Surrogate-model predictions

- hafnium zirconium oxide HfZrO4 (space group Pc), complex formed by a germanium substitutional on hafnium and an aluminum substitutional on zirconium, an ordered alloy: ML-HSE06 hybrid DFT (remark: shallow levels aren't counted) (0/-) acceptor level above the valence band 1.04 eV
- 4H-SiC (space group P63mc), N on C's site next to Ta on Si's site: ML-HSE06 hybrid DFT (remark: shallow levels aren't counted) (2+/+) double donor level above the valence band 1.47 eV
- Si2N2O (space group Cmc21), complex formed by a magnesium substitutional on silicon and a fluorine substitutional on oxygen: ML-HSE06 hybrid DFT (remark: shallow levels aren't counted) (-/3-) transition level above the valence band 5.7 eV
- 2H-WS2, complex formed by a selenium substitutional on sulfur and an indium substitutional on tungsten: ML-HSE06 hybrid DFT (remark: shallow levels aren't counted) (-/2-) double acceptor level above the valence band 0.53 eV
- α-Al2O3, complex formed by iron at an interstitial site and a sodium substitutional on aluminum: ML-HSE06 hybrid DFT (remark: shallow levels aren't counted) (+/0) donor level above the valence band 2.43 eV
- monoclinic ZrO2 (space group P21/c), complex formed by a zirconium antisite on the oxygen site and a titanium substitutional on zirconium: ML-HSE06 hybrid DFT (remark: shallow levels aren't counted) (4+/3+) transition level above the valence band 2.9 eV
- baddeleyite-type HfO2, complex formed by a zirconium substitutional on hafnium and a phosphorus substitutional on hafnium: estimated HSE06 hybrid DFT (remark: shallow levels aren't counted) (+/-) transition level above the valence band 4.04 eV
- β-Ga2O3 (space group C2/m), complex formed by manganese at an interstitial site and a tungsten substitutional on gallium: ML-predicted HSE06 hybrid DFT (remark: shallow levels aren't counted) (3+/2+) triple donor level above the valence band 2.07 eV
- rutile GeO2, complex formed by a selenium substitutional on oxygen and a copper substitutional on germanium: surrogate HSE06 hybrid DFT (remark: shallow levels aren't counted) (+/0) donor level above the valence band 1.51 eV
- InGaZnO4 (space group P2/m), Al on Zn's site next to interstitial Cr, an ordered alloy: ML-estimated HSE06 hybrid DFT (remark: shallow levels aren't counted) (3+/2+) triple donor level above the valence band 1.57 eV
- Ge, complex formed by chromium at an interstitial site and a substitutional tellurium impurity: ML-HSE06 hybrid DFT (remark: shallow levels aren't counted) (2+/+) double donor level above the valence band 0.61 eV
- diamond cubic Si (space group Fd-3m), Pd on Si's site next to interstitial F: estimated HSE06 hybrid DFT (remark: shallow levels aren't counted) (+/0) donor level above the valence band 0.62 eV
- gallium nitride GaN, complex formed by a nitrogen self-interstitial and the gallium vacancy: surrogate HSE06 hybrid DFT (remark: shallow levels aren't counted) (0/-) acceptor level above the valence band 2.23 eV
- α-SnO (space group P4/nmm), La on Sn's site next to Sn on O's site: estimated HSE06 hybrid DFT (remark: shallow levels aren't counted) (3+/+) transition level above the valence band 0.47 eV
- low quartz (SiO2), complex formed by a nitrogen substitutional on oxygen and a lithium substitutional on silicon: estimated HSE06 hybrid DFT (remark: shallow levels aren't counted) (0/-) acceptor level above the valence band 3.14 eV
- C-type Y2O3, complex formed by an oxygen self-interstitial and sodium at an interstitial site: ML-estimated HSE06 hybrid DFT (remark: shallow levels aren't counted) (2+/+) double donor level above the valence band 0.46 eV
- rhombohedral LaAlO3 (space group R-3c), complex formed by a zinc substitutional on aluminum and a magnesium substitutional on aluminum: ML-HSE06 hybrid DFT (remark: shallow levels aren't counted) (2+/+) double donor level above the valence band 0.11 eV
- diamond (C), complex formed by oxygen at an interstitial site and a substitutional aluminum impurity: ML-predicted HSE06 hybrid DFT (remark: shallow levels aren't counted) (+/0) donor level above the valence band 1.25 eV
- cubic In2O3, complex formed by the indium vacancy and a cadmium substitutional on indium: estimated HSE06 hybrid DFT (remark: shallow levels aren't counted) (+/0) donor level above the valence band 1.03 eV
- hexagonal La2O3 (space group P-3m1), Ag on La's site next to Hf on La's site: ML-HSE06 hybrid DFT (remark: shallow levels aren't counted) (0/-) acceptor level above the valence band 1.17 eV
- beta-Si3N4 (space group P63/m), interstitial Cr next to interstitial Mn: ML-predicted HSE06 hybrid DFT (remark: shallow levels aren't counted) (0/-) acceptor level above the valence band 4.82 eV
- hexagonal BN, complex formed by a nitrogen antisite on the boron site and a germanium substitutional on boron: ML-estimated HSE06 hybrid DFT (remark: shallow levels aren't counted) (2+/+) double donor level above the valence band 0.67 eV
- aluminum arsenide AlAs, complex formed by a titanium substitutional on aluminum and a lithium substitutional on aluminum: surrogate HSE06 hybrid DFT (remark: shallow levels aren't counted) (0/-) acceptor level above the valence band 0.39 eV
- aluminum nitride AlN, complex formed by a zirconium substitutional on aluminum and an arsenic substitutional on nitrogen: ML-predicted HSE06 hybrid DFT (remark: shallow levels aren't counted) (3+/2+) triple donor level above the valence band 0.32 eV